Machine-learning estimates, not calculations

Q: What does ML-r²SCAN+rVV10 give for a MoSi2(101)/YSe(100) stack?
A: The W_sep is 2.16 J/m².

Task: estimate the ML-r²SCAN+rVV10 result for an YCu5(0001)/V(100) stack.
Answer: W_sep 3.5 J/m²

Q: What does ML-r²SCAN+rVV10 give for a Ge(110)/CuGaSe2(103) stack?
A: The W_sep is 1.37 J/m².

Task: estimate the ML-r²SCAN+rVV10 result for an YPd3(111)/WC(10-10) stack.
Answer: W_sep 3.44 J/m²

Task: estimate the ML-r²SCAN+rVV10 result for Cmcm CrB(111) on P4/mmm MnPd(110).
Answer: W_sep 3.64 J/m²

Q: What does ML-r²SCAN+rVV10 give for a Sr2Nb5O9(001)/MoP(10-11) stack?
A: The W_sep is 2.08 J/m².

Q: What does ML-r²SCAN+rVV10 give for a Cr3C2(001)/CoF2(100) stack (remark: this method failed a lab check: work of separation)?
A: The W_sep is 1.73 J/m².

Task: estimate the ML-r²SCAN+rVV10 result for a TiSi2(010) [Fddd]/Pd(100) stack.
Answer: W_sep 4.21 J/m²

Q: What does ML-r²SCAN+rVV10 give for a Fe2B(211)/LaMg3(100) stack?
A: The W_sep is 2.51 J/m².

Task: estimate the ML-r²SCAN+rVV10 result for P21/c MoO2(010) on P4/mmm BaNb4O6(001).
Answer: W_sep 1.49 J/m²

Task: estimate the ML-r²SCAN+rVV10 result for a NiSb(0001)/MgTiO3(0001) stack (remark: this method failed a lab check: work of separation).
Answer: W_sep 1.3 J/m²

Q: What does ML-r²SCAN+rVV10 give for a PtTe2(0001)/Cr(111) stack?
A: The W_sep is 2.63 J/m².

Task: estimate the ML-r²SCAN+rVV10 result for rock salt-type HfN(001) with a Sr(111) overlayer (remark: this method has passed no lab check, and failed one on pairs that react).
Answer: W_sep 1.05 J/m²

Q: What does ML-r²SCAN+rVV10 give for Co-ended FeSi-type CoSi(111) with a Pb(111) overlayer (remark: this method has passed no lab check, and failed one on pairs that react)?
A: The W_sep is 1.6 J/m².

Task: estimate the ML-r²SCAN+rVV10 result for a MgCu2(100)/SrF2(111) stack (remark: this method failed a lab check: work of separation).
Answer: W_sep 0.71 J/m²

Task: estimate the ML-r²SCAN+rVV10 result for P-6m2 WN(10-10) on P63/mmc InGaO3(0001) (remark: this method failed a lab check: work of separation).
Answer: W_sep 1.01 J/m²

Task: estimate the ML-r²SCAN+rVV10 result for a TbHg(110)/Co2Si(100) stack.
Answer: W_sep 3.51 J/m²

Task: estimate the ML-r²SCAN+rVV10 result for a RuB2(110)/MoSi2(110) stack.
Answer: W_sep 3.6 J/m²

Task: estimate the ML-r²SCAN+rVV10 result for I4/m Nb4N5(001) on Pm-3m Ca3PN(100) (remark: this method failed a lab check: work of separation).
Answer: W_sep 1.96 J/m²

Q: What does ML-r²SCAN+rVV10 give for I-42d CuBS2(110) on Pnma GeS(100)?
A: The W_sep is 0.38 J/m².

Q: What does ML-r²SCAN+rVV10 give for a ScPtSb(110)/ScAlN2(100) [wurtzite (11-20)] stack?
A: The W_sep is 1.68 J/m².

Task: estimate the ML-r²SCAN+rVV10 result for a ZnAl2S4(100)/Ca3BiN(110) stack.
Answer: W_sep 0.8 J/m²

Q: What does ML-r²SCAN+rVV10 give for a Ba3P2O8(0001)/MgPdF6(0001) stack?
A: The W_sep is 0.79 J/m².

Q: What does ML-r²SCAN+rVV10 give for a LaPt2(110)/Ho2O3(110) stack (remark: this method failed a lab check: work of separation)?
A: The W_sep is 1.83 J/m².